Estimates for ideal, clean interfaces

compound  method  remark  ideal work of separation [J m⁻²]
NbGa3(112) on Sr3P4(010)  estimated r2SCAN+rVV10  this method failed a lab check: work of separation  1.24
TiS3(001) on CaNb2O4(011)  estimated r2SCAN+rVV10  -  1.32
Fm-3m HfB12(110) on I41/a BaWO4(101)  estimated r2SCAN+rVV10  this method failed a lab check: work of separation  1.21
TiB(001) on CuCrO2(1-102)  estimated r2SCAN+rVV10  this method failed a lab check: work of separation  3.26
Li2CN2(100) on ThCl4(101)  estimated r2SCAN+rVV10  -  0.33
Fm-3m TiN(100) on P63/m Nb3Se4(10-10)  estimated r2SCAN+rVV10  -  1.34
Cmcm CrB(010) on I4/mmm In(101)  estimated r2SCAN+rVV10  -  3.14
Ce(001) on V-ended V2AlC(0001) (211 MAX structure)  estimated r2SCAN+rVV10  this method has passed no lab check, and failed one on pairs that react  3.28
Zn(10-10) on In6WO12(0001)  estimated r2SCAN+rVV10  this method failed a lab check: work of separation  0.75
ThN(100) on TaB2(10-11)  estimated r2SCAN+rVV10  -  2.21
BiGaO3(100) on CuBS2(101)  estimated r2SCAN+rVV10  -  1.02
AlInN2(010) [wurtzite (10-10)] on AuBr(001)  estimated r2SCAN+rVV10  -  0.41
BeS(110) on AlSb(110)  estimated r2SCAN+rVV10  -  0.24
I41/amd Sn(101) on R-3m MgAl2Se4(0001)  estimated r2SCAN+rVV10  this method failed a lab check: work of separation  0.26
NbPd3(001) on TiC(100)  estimated r2SCAN+rVV10  -  3.3
Pnma PdGe(111) on P-62m Pt2Ge(10-10)  estimated r2SCAN+rVV10  -  2.84
LaMg2(111) on Ag3Sn(100)  estimated r2SCAN+rVV10  -  1.97
WN(0001) on Pd3Te2(010)  estimated r2SCAN+rVV10  -  2.99
InTe(111) on Au(110)  estimated r2SCAN+rVV10  -  1.71
SrRuO3(100) on Zr5Si3(10-10)  estimated r2SCAN+rVV10  -  3.98
RuAl(111) on VTc(110)  estimated r2SCAN+rVV10  -  4.99
Y(0001)/NaCl(110) interface  estimated r2SCAN+rVV10  this method failed a lab check: a work of adhesion's change between two substrates  0.76
Im-3m V(111) on P63/mmc Zr(0001)  estimated r2SCAN+rVV10  -  3.98
CoPt(001) on BaSiF6(10-10)  estimated r2SCAN+rVV10  this method failed a lab check: work of separation  0.3